Rough figures, taken from calculations and perturbed at random

When an extra, interstitial Cu atom in diamond cubic Si (Fd-3m) is calculated with approximate HSE06, the E_C − ε(+1/0) is 0.1 eV. We ran approximate HSE06 on the Hf_Ga-S_O complex in β-Ga2O3 (remark: Hf_Ga–S_O(+5) may not be converged; the host may rearrange around Hf_Ga–S_O(+5)) and found that its +5/+3 thermodynamic level below the CBM is 3.19 eV. When substitutional F on the C sublattice beside C replacing a Si atom in 4H-SiC (P63mc) is calculated with approximate HSE06, the CBM-referenced depth of ε(+1/0) is 1.29 eV. We ran approximate HSE06 on an O_i interstitial beside Si on the La site in hexagonal La2O3 (P-3m1) and found that its transition level below conduction band (+1/-1) is 4.13 eV. When a complex of a hydrogen atom at an interstitial site and a hydrogen interstitial in wurtzite AlN (P63mc) is calculated with approximate HSE06, the 0/-2 transition level relative to the CBM (downward) is 1.3 eV. We ran approximate HSE06 on the nearest-neighbour pair of a single H interstitial and the Sc-on-Zr substitution in m-ZrO2 and found that its 0/-2 thermodynamic level below the CBM is 0.49 eV. When In occupying one Ga site in the first coordination shell of Ga at a site normally held by As in zinc-blende GaAs is calculated with approximate HSE06, the -1/-2 level below the conduction band minimum is 0.58 eV. We ran approximate HSE06 on a complex of substitutional Ca on the La sublattice and a vacancy on the O site in rhombohedral LaAlO3 (R-3c) and found that its depth of the +2/+1 level below the CBM is 5.06 eV.